Estimates for ideal, clean interfaces

[ML-predicted r2SCAN+rVV10] F-43m GaAs(100) on P-4m2 AlInAs2(100) [zincblende (110)]: work of separation = 0.95 J/m²
[ML-predicted r2SCAN+rVV10] tetragonal CdZnTe2(100) [zincblende (110)] on cubic ZnAl2O4(100): work of separation = 0.91 J/m²
[ML-predicted r2SCAN+rVV10] P212121 ZnO2H2(001) on Pnma GdGaO3(110): work of separation = 1.99 J/m²
[ML-predicted r2SCAN+rVV10] tetragonal Ti2N(111) on orthorhombic Ca3SiO(100) (remark: this method failed a lab check: work of separation): work of separation = 1.26 J/m²
[ML-predicted r2SCAN+rVV10] W(110) [Im-3m] on orthorhombic YAlO3(100) (remark: this method failed a lab check: work of separation): work of separation = 1.95 J/m²
[ML-predicted r2SCAN+rVV10] W(111) [Im-3m] on hexagonal TlInS2(0001) (remark: this method failed a lab check: work of separation): work of separation = 0.9 J/m²
[ML-predicted r2SCAN+rVV10] rhombohedral LaCuO3(11-20) on rhombohedral GeTe(11-20) (remark: this method failed a lab check: work of separation): work of separation = 1.31 J/m²
[ML-predicted r2SCAN+rVV10] hexagonal ZrNi3(10-10) on cubic Au(111): work of separation = 3.33 J/m²